La₂Ca₂O₅ in Cmcm, orthorhombic, (130) face | ML-r²SCAN+rVV10 | ionization energy 4.0 eV
MgY2O4 in C2/c, (010) surface | ML-DFT-r2SCAN | ionization energy 5.1 eV
Ac₂YTl₃S₆ in C2/m, monoclinic, (001) face | ML-r²SCAN+rVV10 | ionization energy 4.9 eV
UCuBaS₄ in P2₁/m, monoclinic, (100) face | ML-DFT-r2SCAN | ionization energy 4.4 eV
MnPb₄Sb₃O₁₃ in Cm, monoclinic, (110) face | ML-DFT-r2SCAN | ionization energy 4.9 eV
GaZnAgTe₃ in I-42d, tetragonal, (110) face | ML-r²SCAN+rVV10 | ionization energy 5.4 eV
ZnSr₂O₃ in Immm, orthorhombic, (121) face | ML-r²SCAN+rVV10 | ionization energy 3.6 eV
GaLiP₂Se₆ in P-31c, trigonal, (0001) face | ML-DFT-r2SCAN | ionization energy 6.1 eV
CaAs₂O₆ in C2/c, monoclinic, (10-1) face | ML-DFT-r2SCAN | ionization energy 8.0 eV
Au₄Sb₂O₅ in Pnna, orthorhombic, (101) face | ML-DFT-r2SCAN | ionization energy 5.3 eV
Mg₂Na₃SbO₆ in C2/m, monoclinic, (112) face | ML-DFT-r2SCAN | ionization energy 5.0 eV
RhCuSrS₃ in P-31m, trigonal, (0001) face | ML-DFT-r2SCAN | ionization energy 4.2 eV
CuLu₂LiSe₄ in Pmc2₁, orthorhombic, (110) face | ML-r²SCAN+rVV10 | ionization energy 5.1 eV
Bi2ZnB2O7 in Pba2, (100) surface | ML-r²SCAN+U+rVV10 | ionization energy 6.1 eV
Rb3(SeH)Se in P21/c, (001) surface | ML-r²SCAN+rVV10 | ionization energy 3.1 eV
SbCuSe₂ in P2₁/c, monoclinic, (11-1) face | ML-DFT-r2SCAN | ionization energy 4.9 eV
PaMg₂K₃S₆ in C2/m, monoclinic, (110) face | ML-r²SCAN+rVV10 | ionization energy 4.6 eV
VPbO₃ in Pnma, orthorhombic, (112) face | ML-DFT-r2SCAN | ionization energy 4.8 eV
Zr₄SrO₉ in Pmmn, orthorhombic, (001) face | ML-DFT-r2SCAN | ionization energy 6.7 eV
Cu16Zn8Ge7RuS32 in P-4, (100) surface | ML-r²SCAN+rVV10 | ionization energy 5.3 eV
ZrLi₂O₃ in C2/c, monoclinic, (10-1) face | ML-DFT-r2SCAN | ionization energy 5.7 eV
ordered LiBr₀.₅Cl₂.₅ in P2₁/m, monoclinic, (010) face | ML-r²SCAN+rVV10 | ionization energy 7.3 eV
Ca₃PbC₄O₁₂ in R32, rhombohedral, (31-42) face | ML-DFT-r2SCAN | ionization energy 5.9 eV
SnAlGaMgAs₄ in I-4, tetragonal, (102) face | ML-r²SCAN+rVV10 | ionization energy 5.3 eV